Estimated by a model fitted to DFT

| Formula | Symmetry | Case | Functional | Remark | Result |
|---|---|---|---|---|---|
| HfO2 | Pca21 | Ba on Hf's site next to C on O's site | surrogate HSE06 | shallow levels aren't counted | thermodynamic charge transition level (+4/+2) from the valence band 2.9 eV |
| 4H-carborundum | - | silicon-site tellurium paired with an interstitial vanadium atom | ML-DFT-HSE06 | - | binding energy (energy released on pairing) for Fermi level at the valence band maximum -2.11 eV |
| α-Al2O3 | R-3c | first-neighbour pair formed by the Mg-on-Al substitution and a single Mg atom replacing Al | surrogate HSE06 | shallow levels aren't counted | transition level above valence band (+1/0) 0.33 eV |
| TiO2 | - | mobile interstitial F carrying total charge -1, rutile | estimated r2SCAN | - | diffusion barrier 0.61 eV |
| cubic BAs | F-43m | C replacing an As atom paired with Sc at a B site | ML-predicted HSE06 | - | binding energy of the pair in charge state 0 0.93 eV |
| monoclinic ZrO2 | P21/c | substitutional Mg on the Zr site and one Zn atom in place of a host Zr atom on neighbouring sites | ML-estimated HSE06 | - | binding energy evaluated at mid-gap -0.53 eV |
| quartz-type GeO2 | - | complex of Be substituting for Ge and Mg substituting for Ge | ML-predicted HSE06 | shallow levels aren't counted | ε(+2/+1) referenced to the valence band edge 0.5 eV |
| Y3Al5O12 | - | W interstitial in the +3 charge state, garnet | ML-HSE06 | - | migration barrier 1.68 eV |
| GaN | P63mc | Cr interstitial carrying total charge +1, wurtzite | ML-estimated r2SCAN | - | long-range migration barrier 1.42 eV |
| WSe2 | P63/mmc | diffusing Ca interstitials [+2], bulk 2H | ML-predicted r2SCAN | - | migration barrier 1.48 eV |
| Cu2O | Pn-3m | complex of substitutional F on the O sublattice and a F_i interstitial | ML-HSE06 | - | binding energy (positive if they attract) (F_O(-1) + F_i(-1) → F_O–F_i(-2)) 0.01 eV |
| w-AlN | - | C_N-Na_i pair | estimated HSE06 | shallow levels aren't counted | ε(+2/+1) measured down from the conduction band edge 5.53 eV |